Every entry in this file is a machine-learned estimate of what the listed functional would return, not a calculated or measured result. Some random noise has been added.

The segregation energy (dopant energy at the best interface site minus that inside the semiconductor) that estimated r2SCAN assigns to interstitial B where BaSi (relaxed from COD 2311051) meets Ge(111) (remark: an idealized interface) is -2.5 eV.
The value we adopt for the estimated r2SCAN bulk-to-interface transfer energy (dopant energy at the best interface site minus that in the semiconductor) of an extra Ru atom between lattice sites located at the Si(110)/IrSi (MnP type) boundary (remark: an idealized interface) is about -2.2 eV.
Q: What is the estimated r2SCAN segregation energy (best interface site versus semiconductor bulk, negative values favour pile-up) for interstitial Ru placed at the amorphous In0.9P0.1O1.6-on-Si(001) interface (remark: an idealized interface; a learned potential made the glass)? A: about 0.7 eV.
Here the segregation energy for the Pt interstitial at the plane of contact between PdGe and Ge(111) (remark: an idealized interface) is given by estimated r2SCAN as -1.8 eV.
